Machine-learning estimates.

Compound & Space group & System & Method & Remark & Result \\
\hline
Fe-Mg-P glass (5 at.% Mg and 3 at.% P, balance Fe) & - & - & ML-DFT (r2SCAN) & a learned potential made the glass & formation energy per atom 0.09 eV atom⁻¹ \\
Lu₂O₇Pb₄ & I422, No. 97 & lead vacancy (V_{Pb}) diffusion, ion charge: 1, path: the easiest & ML-r2SCAN on a learned potential's paths & - & activation energy for migration 1.13 eV \\
P63mc ZnO(10-10) on I4/mmm Ba2ZnN2(110) & - & - & ML-r2SCAN+rVV10 with HSE06 band edges & - & valence band discontinuity ΔEv (positive if higher in the film) -1.67 eV \\
interface of In₀.₁₈₇₅Ga₀.₈₁₂₅Sb with In₀.₇₅Ga₀.₂₅As, (001) orientation, at the in-plane lattice constant of InP & - & - & ML-HSE06 with spin–orbit coupling & this method failed a lab check & conduction band discontinuity ΔEc (positive if higher in the second layer) -0.86 eV \\
Ag₂KSbSe₄ & Pnna, No. 52 & at a temperature of 300 K & ML-r2SCAN+rVV10 & - & lattice contribution to thermal conductivity in the isotopically pure limit 0.35 W/(m K) \\
Cu₂InPTe₄ (103) & I4̄, No. 82 & - & ML-r2SCAN+rVV10 & - & surface energy σ 0.43 J/m^2 \\
FeB4O7 & P21/m & at 300 K & ML-r2SCAN+U & - & lattice contribution to thermal conductivity in the isotopically pure limit 11.9 W/(m K) \\
Fe2Si4O11 & P-1 & - & ML-hybrid DFT (HSE06) & - & predicted electronic band gap 4.25 eV \\
ScMn2SiN & Cmcm & Mn and Si on each other's sites, charge: 0 & ML-DFT (r2SCAN) & - & site-exchange energy for two neighboring atoms 2.32 eV \\
Ag₅RbSeTe₂ & P4₂/mnm, No. 136 & - & ML-r2SCAN+rVV10 & - & formation energy -0.32 eV atom⁻¹ \\
Ag₂Pt₂Si₂Y₃Zn₄ & I4/mmm, No. 139 & - & ML-DFT (r2SCAN) & - & electrical resistivity at 300 K 28.6 micro-ohm cm \\
Ni–CdSe(101̄0) interface & - & - & ML-DFT (r2SCAN) & - & specific interfacial energy 1.27 J/m^2 \\